Estimates, from a fitted model

Columns: ML-estimated bulk modulus [GPa]; ML-estimated total thermal conductivity [W m⁻¹ K⁻¹]; ML-estimated melting temperature [K]; ML-estimated enthalpy of formation [eV/atom]
AgCS1.6O0.4: 18.1, 0.63, 611, -0.12
Nd4O7: 149, 3.5, 2481, -3.62
CaCu1.68Fe0.32As2: 69, 7.1, 1283, -0.56
Sr2Cl2O [Ibam]: 45.5, 2.0, 1439, -2.98